Surrogate-model predictions

ML-predicted r2SCAN+rVV10 gives the GaPO₄(01−12)–Pd(001) interface (remark: this method failed a lab check: a work of adhesion's change between two substrates) a work of separation of 0.98 J/m².
ML-predicted r2SCAN+rVV10 predicts that Fm-3m K2SiF6(111) on I4/mmm KAgO(101) has a work of separation of 0.23 J/m².
ML-predicted r2SCAN+rVV10 predicts that a rhombohedral LaSb₅O₁₂(10-14)/orthorhombic BaMgF₄(010) stack has a work of separation of 0.41 J/m².
ML-predicted r2SCAN+rVV10 predicts that a cubic Co₂MnGa(110)/cubic CsPbF₃(110) stack (remark: this method failed a lab check: work of separation) has a work of separation of 0.93 J/m².
ML-predicted r2SCAN+rVV10 gives a cubic YRh₂(111)/orthorhombic Hf₃AlN(010) stack a work of separation of 4.23 J/m².
ML-predicted r2SCAN+rVV10 predicts that P-3m1 ZrTe2(0001) on I41/a SrZnF4(112) (remark: this method failed a lab check: work of separation) has a work of separation of 0.29 J/m².
ML-predicted r2SCAN+rVV10 gives the IrO₂(100)–CoAl(110) interface (remark: this method has passed no lab check, and failed one on pairs that react) a work of separation of 3.65 J/m².
ML-predicted r2SCAN+rVV10 gives the CoSi₂(111)–Os(0001) interface (remark: this method has passed no lab check, and failed one on pairs that react) a work of separation of 4.49 J/m².
ML-predicted r2SCAN+rVV10 gives a cubic TbTe(100)/cubic Mo(110) stack a work of separation of 2.18 J/m².
ML-predicted r2SCAN+rVV10 predicts that a tetragonal PrSF(001)/orthorhombic RuAs₂(101) stack has a work of separation of 0.92 J/m².
ML-predicted r2SCAN+rVV10 predicts that an orthorhombic ZrGe₂(010)/orthorhombic Bi₂Al₄O₉(010) stack (remark: this method failed a lab check: work of separation) has a work of separation of 1.53 J/m².
ML-predicted r2SCAN+rVV10 gives a cubic LuPd(100)/trigonal Ta₂C(10-10) stack a work of separation of 4.6 J/m².
ML-predicted r2SCAN+rVV10 predicts that a cubic YPt₃(111)/rhombohedral CrCl₃(0001) stack (remark: this method failed a lab check: work of separation) has a work of separation of 0.56 J/m².
ML-predicted r2SCAN+rVV10 gives Mo(110) on Mo-ended Mo3Si(001) (A15 structure) (remark: this method has passed no lab check, and failed one on pairs that react) a work of separation of 4.53 J/m².
ML-predicted r2SCAN+rVV10 gives Na(110) on Al2O3(01−12) (corundum structure) (remark: this method failed a lab check: a work of adhesion's change between two substrates) a work of separation of 0.66 J/m².
ML-predicted r2SCAN+rVV10 predicts that a tetragonal Mo₃B₂(100)/orthorhombic TiGe₂(111) stack has a work of separation of 3.72 J/m².
ML-predicted r2SCAN+rVV10 predicts that a TiSi₂(111) (Fddd)/cubic RbCl(110) stack (remark: this method failed a lab check: work of separation) has a work of separation of 0.3 J/m².
ML-predicted r2SCAN+rVV10 gives a cubic Rb₂O(111)/hexagonal MoTe₂(0001) stack a work of separation of 0.33 J/m².
ML-predicted r2SCAN+rVV10 gives P63/mmc Zr3Al3C5(0001) on R-3m Ba3As2O8(0001) (remark: this method failed a lab check: work of separation) a work of separation of 0.76 J/m².
ML-predicted r2SCAN+rVV10 predicts that a cubic AlSb(110)/orthorhombic GdGaO₃(001) stack has a work of separation of 1.19 J/m².
ML-predicted r2SCAN+rVV10 gives a cubic CoSi₂(111)/cubic KBr(100) stack (remark: this method failed a lab check: work of separation) a work of separation of 0.42 J/m².
ML-predicted r2SCAN+rVV10 predicts that a cubic YPt₃(111)/hexagonal NbGe₂(0001) stack has a work of separation of 3.41 J/m².
ML-predicted r2SCAN+rVV10 predicts that a cubic TaN(100)/hexagonal TaB₂(0001) stack has a work of separation of 3.91 J/m².
ML-predicted r2SCAN+rVV10 predicts that the Al-ended AlB₂(0001)–Nb(110) interface (remark: this method has passed no lab check, and failed one on pairs that react) has a work of separation of 4.14 J/m².